Estimated by a model fitted to DFT

crystal & method & remark & result \\
\hline
CuAu(101)–LaAlO$_3$(11−20) interface & estimated r2SCAN+rVV10 & this method failed a lab check: a work of adhesion's change between two substrates & interface separation energy 1.2 J/m² \\
cubic TiW(100) [bcc (100)] on a cubic HfRu(110) substrate & estimated r2SCAN+rVV10 & - & work of separation per unit area 4.2 J/m² \\
I-42m V3S(110) on R-3m NaTlO2(10-14) & estimated r2SCAN+rVV10 & this method failed a lab check: work of separation & work of separation per unit area 3.1 J/m² \\
monoclinic TaON(100) on an orthorhombic Sr$_2$Ge(100) substrate & estimated r2SCAN+rVV10 & - & work of separation per unit area 1.5 J/m² \\
hexagonal CaAgAs(10-10) on a tetragonal Ba$_2$OTe(001) substrate & estimated r2SCAN+rVV10 & - & work of separation per unit area 0.7 J/m² \\
Ir(001)–LiYF$_4$(101) interface & estimated r2SCAN+rVV10 & this method failed a lab check: a work of adhesion's change between two substrates & interface separation energy 0.6 J/m² \\
P213 CoSi(100) on P21/c Ag2SiS3(001) & estimated r2SCAN+rVV10 & this method failed a lab check: work of separation & work of separation per unit area 1.1 J/m² \\
cubic TmAu(110) on a trigonal Ge$_2$As$_2$Te$_5$(0001) substrate & estimated r2SCAN+rVV10 & this method failed a lab check: work of separation & work of separation per unit area 1.6 J/m² \\
cubic PdCu$_3$(100) on a cubic ZrRu(100) substrate & estimated r2SCAN+rVV10 & - & work of separation per unit area 4 J/m² \\
hexagonal Tm(10-11) on a trigonal Ta$_2$C(0001) substrate & estimated r2SCAN+rVV10 & - & work of separation per unit area 3.5 J/m² \\
cubic Co$_2$MnAl(100) on a cubic SrZrO$_3$(110) substrate & estimated r2SCAN+rVV10 & this method failed a lab check: work of separation & work of separation per unit area 1.7 J/m² \\
cubic LaZn(100) on a hexagonal Mg(10-10) substrate & estimated r2SCAN+rVV10 & - & work of separation per unit area 1.8 J/m² \\
Pd(001)–MgB$_2$(10−11) interface & estimated r2SCAN+rVV10 & this method has passed no lab check, and failed one on pairs that react & interface separation energy 3.9 J/m² \\
Fm-3m TaN(100) on P4/nmm SrHCl(001) & estimated r2SCAN+rVV10 & this method failed a lab check: work of separation & work of separation per unit area 0.3 J/m² \\
orthorhombic Ni$_2$Si(001) on a rhombohedral PtCoO$_2$(0001) substrate & estimated r2SCAN+rVV10 & - & work of separation per unit area 5.7 J/m² \\
cubic Pt(110) on an orthorhombic Ag$_2$SeO$_4$(111) substrate & estimated r2SCAN+rVV10 & this method failed a lab check: work of separation & work of separation per unit area 1.8 J/m² \\